Output of a DFT surrogate (not calculations)

Crystal, Symmetry, Case, Theory, Specific surface energy [J/m2]
La2SiO, P4/nmm, (104) surface, ML-r2SCAN, 0.76
LaAuS2(031), No. 58, -, ML-r2SCAN, 0.50
LiHf3Zn4BiP11, Pmmm, (001) surface, ML-r2SCAN+rVV10, 0.62
ordered K1.75Li0.25Se2O3(2-1-19), No. 146, -, ML-r2SCAN, 0.24